Estimated by a model fitted to DFT

We ran surrogate r2SCAN on the +3 state of interstitially diffusing Lu in rutile GeO2 and found that its migration energy is 1.86 eV.
We ran surrogate r2SCAN on Mo_i [+6] in monoclinic ZrO2 and found that its energy barrier for diffusion (excluding formation) is 2.22 eV.
When Cl on the N sublattice and Sc at a site normally held by Ga on neighbouring sites in hexagonal GaN is calculated with ML-predicted HSE06, the binding energy of the neutral pair is 0.26 eV.
When the nearest-neighbour pair of interstitial N and the Se-on-As substitution in ZB GaAs is calculated with surrogate HSE06, the pair binding energy for a Fermi level at the conduction band's bottom is 0.69 eV.